formula, symmetry, case, method, remark, result
Y5Al, C2/m, -, ML-r2SCAN, -, average linear thermal expansion coefficient at room temperature 10.5 ppm/K
cubic Ta, "Im-3m, #229", dilute Ba impurity, ML-r2SCAN, -, solution energy E_sol (elemental solute reference) 5.01 eV
rhombohedral Fe53Bi (0001), "R32, #155", -, ML-r2SCAN, -, vacuum work function 4.29 eV
PtSe2 monolayer/Ru (10-10), -, -, ML-r2SCAN+rVV10 with HSE06 band edges, this method failed a lab check, electron Schottky barrier 1.32 eV
tetragonal SrB2C2, "I4/mcm, #140", -, ML-r2SCAN, -, static relative permittivity 17.9
Pd3Sn (111) (Pm-3m) with a SiS2 (010) (Ibam) overlayer, -, -, ML-r2SCAN+rVV10, this method failed a lab check, W_sep 0.55 J/m2
amorphous Nb64La36 oxide, -, -, ML-r2SCAN, a learned potential made the glass, static k value 22.6
monoclinic RbBaVS4, "P21/m, #11", -, ML-r2SCAN+rVV10, -, hole effective mass mh* 1.40 m0
tetragonal CaYZn2Pd2Pt2, "P4/nmm, #129", -, ML-r2SCAN, -, resistivity ρ at 300 K 13.4 μΩ·cm
orthorhombic AgScTeS, "I212121, #24", -, ML-r2SCAN, -, clamped-ion dielectric permittivity ε(∞) 8.4
orthorhombic Sr3Zn4In9Cu6Sn, "Fmmm, #69", -, ML-r2SCAN, -, heat of formation -0.22 eV per atom
hexagonal K2InCr2HfS8, "P-62m, #189", -, ML-HSE06, -, predicted Eg 0.00 eV
interface between Y3Al and Al2O3, -, -, ML-r2SCAN, a learned potential made the glass, work per unit area to separate the interface without relaxation 3.65 J/m2
amorphous La44Al22Zr21Si13 oxide, -, -, ML-r2SCAN+rVV10, a learned potential made the glass, ρ 5.12 g cm⁻³
W (110)/Ta2O5 (111) (B-type pentoxide type) interface, -, -, ML-r2SCAN+rVV10 with HSE06 band edges, -, electron Schottky barrier 0.89 eV
Nb2O5 (001) (C2/c) with an YPt3 (110) (Pm-3m) overlayer, -, -, ML-r2SCAN+rVV10, this method failed a lab check, W_sep 1.56 J/m2